Q: What does ML-PBEsol give for La6Y6Ge6P4Rh17 (space group P4mm, No. 99)?
A: The elastic shear modulus is 56 GPa.

Q: What does ML-r²SCAN+rVV10 with HSE06 band edges give for the sodium (110)/sodium tantalate (010) interface?
A: The Schottky barrier to the conduction band is -0.08 eV.

Task: estimate the ML-r2SCAN result for Y3InO6 (space group R-3).
Answer: mean κ_lat at room temperature with no phonon–isotope scattering (r2SCAN phonon BTE) 12.2 W m⁻¹ K⁻¹

Task: estimate the ML-r2SCAN result for the (110) NaY2AgS4 surface (space group Imma, No. 74) (from the bulk band edges).
Answer: VBM depth below vacuum 5.12 eV

Q: What does ML-r²SCAN, quasi-harmonic to first order give for Mn2Ag6In3Si2 (space group Pmm2, No. 25)?
A: The direction-averaged linear expansion coefficient αL(300 K) computed with the r2SCAN functional is 20.3 ppm/K.

Q: What does ML-r2SCAN give for YMgRhHg6 (space group Pmma)?
A: The predicted band-gap energy is 0.00 eV.

Q: What does ML-r2SCAN give for the (100) CaMgSi2 surface (space group Pnma, No. 62)?
A: The work function φ is 3.35 eV.

Task: estimate the ML-r²SCAN with HSE06 band edges result for dirhodium phosphide/AlGaN2 (10-10) (remark: this method failed a lab check).
Answer: Schottky barrier to the conduction band 1.87 eV

Q: What does ML-r2SCAN give for amorphous Si52B29Mg19 oxide (remark: a learned potential made the glass)?
A: The static relative permittivity is 4.74.

Q: What does ML-RPBE give for the (110) surface of FeIn4 (space group Im-3m)?
A: The RPBE ΔE_ads(*H) is -0.23 eV.

Q: What does ML-PBEsol give for Lu3Th20Sc2H10N15 (space group P4/mmm)?
A: The E_form is -1.21 eV/atom.

Task: estimate the ML-HSE06 + spin-orbit coupling result for GaAs0.125Sb0.875/In0.875Ga0.125As on GaAs(001) (remark: this method failed a lab check).
Answer: CBM of the second layer relative to the first layer -0.72 eV

Task: estimate the ML-r²SCAN with HSE06 band edges result for Cr3Ga/indium phosphide (110) (remark: this method failed a lab check).
Answer: Schottky barrier to the conduction band 0.26 eV

Q: What does ML-r²SCAN+rVV10 give for the (001) H17C13N7O4 surface (space group Amm2, No. 38)?
A: The VBM depth below vacuum is 5.47 eV.

Task: estimate the ML-r²SCAN+rVV10 result for amorphous Mo57Sr43 oxide (remark: a learned potential made the glass).
Answer: energy of formation from the elements -2.75 eV/atom

Q: What does ML-r2SCAN give for Er3Zr3RuPd2 (space group P-62m, No. 189)?
A: The plasma frequency is 2.55 eV.

Task: estimate the ML-r2SCAN result for Ta2VRu5Si2 (space group P4/mbm, No. 127).
Answer: predicted band-gap energy 0.00 eV

Q: What does ML-r²SCAN on a learned potential's paths give for O migration by the vacancy mechanism in Ba7SrNi2Mo2O15 (space group Fmm2) (charge: -2, path: the easiest)?
A: The Em is 0.94 eV.

Q: What does ML-r2SCAN give for a neutral Ti vacancy in RbTiSe2 (space group C2/c) (Ti-rich)?
A: The defect formation energy is 2.62 eV.

Task: estimate the ML-r2SCAN result for CoZn2In (space group Cmmm, No. 65).
Answer: predicted band-gap energy 0.00 eV

Q: What does ML-DD-RSH-CAM give for Al on Mg's site in MgSeO3 (space group Pnma) (remark: further charges may be stable)?
A: The (+/0) charge transition level above the VBM is 4.33 eV.

Q: What does ML-r²SCAN+rVV10 with HSE06 band edges give for Cl in an interstitial position in MgCd7Te8 (space group F-43m, No. 216) (at the allowed chemical potentials that minimize its formation energy) (remark: further charges may be stable)?
A: The defect formation energy at mid-gap is 1.82 eV.

Task: estimate the ML-r2SCAN result for the (001) Cu2ZnMnO4 surface (space group P2/c, No. 13).
Answer: VBM depth below vacuum 4.88 eV

Task: estimate the ML-r²SCAN+rVV10 result for hexagonal hafnium (0001)/orthorhombic zirconium disilicide (001) (remark: this method failed a lab check).
Answer: work of separation per unit area 3.75 J/m2